Estimates, from a fitted model

The ML-estimated band gap of Na2CuBr4 has a value of 2.03 electron volts.